Machine-learning estimates, not calculations

With ML-hybrid DFT (HSE06), we obtain for Ba on Hf's site next to Sr on Hf's site in monoclinic HfO2 (space group P21/c) a pair binding energy for Ba_Hf (q = 0) + Sr_Hf (q = -2) ⇌ (Ba_Hf–Sr_Hf) (q = -2) (positive if bound) of 1.03 eV.